compound; space group; case; functional; remark; result
cubic Cu3Au (110) contact on cubic ZnS (110), fit 2; -; -; ML-r2SCAN+rVV10 with HSE06 band edges; this method failed a lab check; electron barrier 1.54 eV
Cu; R-3m; dilute Hf solute; ML-r2SCAN+rVV10; -; heat of solution from its element 0.73 eV
amorphous Si64Ti26Sr10 oxide; -; -; ML-r2SCAN+rVV10; a learned potential made the glass; Young's modulus 66 GPa
Ra4Sb2As2S11; P2_12_12_1; -; ML-HSE06; -; predicted band gap 2.64 eV